Q: What does ML-DFT (r2SCAN) give for Sc4Rh2LaIn (P-1, no. 2)?
A: The intraband plasma frequency is 2.13 eV.

Q: What does ML-DFT (r2SCAN) give for Co4NbTe4 (I4/m)?
A: The intraband plasma frequency is 1.74 eV.

Q: What does ML-DFT (r2SCAN) give for Ge2Mg4Si3P (P4mm)?
A: The intraband plasma frequency is 5.17 eV.

Q: What does ML-DFT (r2SCAN) give for Mg3Pt2In (Fd-3m, no. 227)?
A: The intraband plasma frequency is 4.05 eV.

Q: What does ML-DFT (r2SCAN) give for Al2Ag2In (Cmmm, no. 65)?
A: The intraband plasma frequency is 7.17 eV.

Task: estimate the ML-DFT (r2SCAN) result for Mg2Ag12Ga7 (P-3, no. 147).
Answer: intraband plasma frequency 5.50 eV

Q: What does ML-DFT (r2SCAN) give for Li3Mn2CrTe6 (C2/m, no. 12)?
A: The intraband plasma frequency is 2.23 eV.

Task: estimate the ML-DFT (r2SCAN) result for Ni2N (P42/mnm, no. 136).
Answer: intraband plasma frequency 4.10 eV

Q: What does ML-DFT (r2SCAN) give for Er2Pt7B3 (P6/mmm)?
A: The intraband plasma frequency is 3.86 eV.

Q: What does ML-DFT (r2SCAN) give for RbCuTe2 (P4/nmm, no. 129)?
A: The plasma energy ħω_p (r2SCAN) is 3.73 eV.

Task: estimate the ML-DFT (r2SCAN) result for Mg2Ni9O13 (Cm).
Answer: intraband plasma frequency 0.97 eV

Q: What does ML-DFT (r2SCAN) give for Ba2In5Ge3 (P-4m2, no. 115)?
A: The intraband plasma frequency is 4.35 eV.